Machine-learning estimates for possibly hypothetical materials

- KGaSbH (space group P-1): ML-HSE06 hybrid DFT predicted energy band gap 1.8 eV
- orthorhombic C₂H₇BrN₆ (space group No. 33): ML-r2SCAN+rVV10 effective mass (holes) 9 m_e